# Machine-learning estimates for real and hypothetical materials (not simulated directly)

When orthorhombic magnesium indium chromium sulfide MgInCrS4 [P2_12_12_1] is calculated with ML-r2SCAN, the lattice contribution to the thermal conductivity at room temperature (directional average, single isotope per element, r2SCAN + BTE) is 5.4 W/mK.